Crystal	Space group	Case	Theory	Remark	Result
Mg2Ge2AsP3	C2	-	ML-r2SCAN and r2SCAN+rVV10	-	ion-clamped dielectric constant 8.8
potassium lithium molybdenum selenide (K<sub>3</sub>LiMo<sub>6</sub>Se<sub>8</sub>)	P-1	-	ML-r2SCAN	-	clamped-ion permittivity ε<sub>∞</sub> computed with the r2SCAN functional 8.8
hexagonal Os(0001) deposited on hexagonal SrAgP(10-10)	-	-	ML-r2SCAN+rVV10 with HSE06 band edges	this method failed a lab check	n-type SBH 1.03 eV
NaBaRhF6	F-43m	-	ML-r2SCAN	-	predicted band gap 2.65 eV
titanium tin carbide (Ti<sub>5</sub>Sn<sub>2</sub>C<sub>3</sub>)	R-3m	(0001) facet	ML-r2SCAN	-	vacuum work function 4.72 eV
FeCo3Ge4Sb2	Cmmm	-	ML-PBEsol	-	electrical resistivity at 300 K 28.3 μΩ·cm
magnesium tin telluride (Mg<sub>14</sub>SnTe<sub>16</sub>)	Imm2	Zr substituting for Sn, at the chemical potential limit most favorable to the defect	ML-r2SCAN+rVV10 with HSE06 band edges	further charges may be stable	formation energy (E<sub>F</sub> = E<sub>g</sub>/2) 0.85 eV
rubidium silver plutonium fluoride (Rb<sub>3</sub>Ag<sub>2</sub>PuF<sub>9</sub>)	C2/m	-	ML-r2SCAN+rVV10	-	average electron effective mass 19.6 m_0
rhombohedral MoS<sub>2</sub>(0001)/cubic InAs(110) junction	-	-	ML-r2SCAN+rVV10	this method failed a lab check	work of interfacial separation 0.24 J m⁻²
iron chromium molybdenum oxide (FeCrMo<sub>2</sub>O<sub>8</sub>)	Cm	-	ML-r2SCAN+U	-	bulk elastic modulus 139 GPa
amorphous silicon aluminum tantalum oxide (Al/(Si+Al+Ta) = 0.36, Ta/(Si+Al+Ta) = 0.07)	-	-	ML-r2SCAN+rVV10	a learned potential made the glass	mass density 2.84 g cm⁻³
yttrium scandium aluminum selenide (Y<sub>5</sub>Sc<sub>6</sub>AlSe<sub>11</sub>)	Fm-3m	-	ML-HSE06	-	predicted band gap 0.00 eV
β-Ga<sub>2</sub>O<sub>3</sub>(001)/V<sub>3</sub>Ge interface	-	-	ML-r2SCAN with HSE06 band edges	this method failed a lab check	n-type SBH 0.10 eV
Pb<sub>0.5</sub>Ba<sub>0.5</sub>ZrO<sub>3</sub>/BaTiO<sub>3</sub> on LaAl<sub>0.25</sub>Sc<sub>0.75</sub>O<sub>3</sub>(001)	-	-	an ML model of a dielectric-dependent hybrid + SOC	this method failed a lab check	ΔE<sub>v</sub> (Ba<sub>0.5</sub>Pb<sub>0.5</sub>ZrO<sub>3</sub> relative to BaTiO<sub>3</sub>) 0.36 eV
AlAg<sub>2</sub>BTe<sub>4</sub>	I-4	Ag on the B site, at the chemical potential limit most favorable to the defect	ML-r2SCAN with HSE06 band edges	further charges may be stable	formation energy (E<sub>F</sub> = E<sub>g</sub>/2) 0.19 eV
barium gallium nitride (Ba<sub>7</sub>Ga<sub>3</sub>N<sub>2</sub>)	Cmmm	(131) facet	ML-r2SCAN	-	surface energy γ 0.41 J m⁻²
β-Al0.75Ga1.25O3/β-Al1.5In0.5O3 on β-Ga2O3(001)	-	-	an ML model of a dielectric-dependent hybrid + SOC	this method failed a lab check	ΔE<sub>v</sub> (β-Al<sub>0.75</sub>Ga<sub>1.25</sub>O<sub>3</sub> relative to β-Al<sub>1.5</sub>In<sub>0.5</sub>O<sub>3</sub>) 0.21 eV
Si<sub>3</sub>Ge with an a-Al<sub>0.9</sub>Si<sub>0.1</sub>O<sub>1.33</sub>N<sub>0.15</sub> overlayer	-	-	ML-r2SCAN with hybrid band edges	a learned potential made the glass; this method failed a lab check	ΔE<sub>c</sub> (Al<sub>0.9</sub>Si<sub>0.1</sub>O<sub>1.33</sub>N<sub>0.15</sub> relative to Si<sub>3</sub>Ge) 1.80 eV
Y-Rh-Na compound Y<sub>2</sub>RhNa<sub>2</sub>	C2/m	-	ML-r2SCAN	-	ħω_p 3.08 eV
β-Al0.75In0.25GaO3/β-Al0.5In0.25Ga1.25O3 on β-Al0.75In0.5Ga0.75O3(−201)	-	-	an ML model of a dielectric-dependent hybrid + SOC	this method failed a lab check	ΔE<sub>c</sub> (β-Al<sub>0.5</sub>In<sub>0.25</sub>Ga<sub>1.25</sub>O<sub>3</sub> relative to β-Al<sub>0.75</sub>In<sub>0.25</sub>GaO<sub>3</sub>) -0.23 eV
SnHfGeO<sub>6</sub>	P4<sub>2</sub>nm	-	ML-r2SCAN	-	average electron effective mass 0.39 m_0
barium oxide (BaO<sub>4</sub>)	P4<sub>2</sub>/mnm	-	ML-r2SCAN	-	predicted band gap 0.31 eV
PbLa2S2	I4mm	-	ML-HSE06	-	predicted band gap 0.00 eV
monolayer α-In2Se3 (octahedral In down) on Ga(010)	-	-	ML-r2SCAN+rVV10	-	unrelaxed W<sub>sep</sub> 1.82 J m⁻²